Surrogate-model predictions

monoclinic hafnia, beryllium–calcium complex (Be_Hf–Ca_Hf) by ML-HSE06 → binding energy (positive if they attract) (Be_Hf(0) + Ca_Hf(0) → Be_Hf–Ca_Hf(0)) 1.64 eV
theta-aluminum oxide (C2/m), sodium–vacancy complex (Na_Al–V_Al) by ML-estimated HSE06 → binding energy (positive if they attract) (Na_Al(-2) + v_Al(-2) → Na_Al–v_Al(-4)) -0.95 eV
diamond cubic Si (Fd-3m), Pt on Si's site next to interstitial Ni by estimated HSE06 (remark: shallow levels aren't counted) → transition level above valence band (+1/0) 0.25 eV
monoclinic zirconium dioxide, tungsten–cobalt complex (W_Zr–Coᵢ) by ML-HSE06 → binding energy (positive if they attract) (between neutral defects) 0.47 eV
3C-silicon carbide, sulfur–zinc complex (S_C–Zn_C) by ML-HSE06 → binding energy (positive if they attract) (S_C(+2) + Zn_C(-2) → S_C–Zn_C(0)) 1.66 eV
wurtzite GaN (P63mc), C on N's site next to interstitial N by ML-estimated HSE06 → binding energy (positive if they attract) (C_N(0) + N_i(+2) → C_N–N_i(+2)) 3.02 eV
wurtzite aluminum nitride (P6₃mc), iron–beryllium complex (Fe_Al–Beᵢ) by ML-estimated HSE06 → binding energy (positive if they attract) (Fe_Al(-1) + Be_i(0) → Fe_Al–Be_i(-1)) 0.79 eV
β-gallium(III) oxide (C2/m), boron hopping between interstitial positions, +1 charge state by estimated r2SCAN → migration barrier 1.28 eV